Q: What does ML-r2SCAN give for Sc2SiTe (0001) (P6_3/mmc)?
A: The γ_surf is 1.02 J m-2.

Task: estimate the ML-r2SCAN result for Mg2CrC3 (212) (P-1).
Answer: γ_surf 1.19 J m-2